Crystal & Symmetry & Functional & Interband ε2 at 0.5 eV \\
\hline
Sr3HfAl7Au3 & P63mc, hexagonal & ML-r²SCAN & 55 \\
PbMoTe2S2 & P-6m2, hexagonal & ML-r2SCAN+rVV10 & 1.5 \\
Bi2NP & R3m, rhombohedral & ML-r2SCAN+rVV10 & 1.8 \\
Sc3Al2Ga2Pd2 & C2/m, monoclinic & ML-r²SCAN & 53 \\
CdSn3As2 & P3m1 & ML-r2SCAN+rVV10 & 8 \\
SrNiGaSn2 & P4/nmm, tetragonal & ML-r²SCAN & 52 \\
Hf2NiH2 & P4/mbm & ML-r²SCAN & 49 \\
Y2Ni5Si4 & Fmmm & ML-r²SCAN & 69 \\
iridium diboride (IrB2) & P63/mmc, hexagonal & ML-r²SCAN & 28 \\
CoSnS2 & R-3m, rhombohedral & ML-r²SCAN & 11 \\
La5Rh2In & I4/mcm, tetragonal & ML-r²SCAN & 82 \\
Pd5Ga3 & Cmmm, orthorhombic & ML-r²SCAN & 57 \\
Y2RuCu & P21/m, monoclinic & ML-r²SCAN & 48 \\
Sc3Ir2Pd & P4/mmm, tetragonal & ML-r²SCAN & 62 \\
BaMg3Al2 & P6/mmm, hexagonal & ML-r²SCAN & 55 \\
YAu8In2 & C2/m, monoclinic & ML-r²SCAN & 93 \\
Zr3CoAl3Pd2 & P-62m & ML-r²SCAN & 38 \\
CrRu7 & P4122, tetragonal & ML-r²SCAN & 145 \\
Mo6RuGa & Pm-3, cubic & ML-r²SCAN & 123 \\
GaNb2Ir & Ama2, orthorhombic & ML-r²SCAN & 58 \\
InFe3Sb2Ir10 & Imma, orthorhombic & ML-r²SCAN & 74 \\
Sc3IrAl2 & Cmmm, orthorhombic & ML-r²SCAN & 32 \\
PdTh5Ga2 & Pbam & ML-r²SCAN & 121 \\
TiNb5Zr & P4/mmm, tetragonal & ML-r²SCAN & 114 \\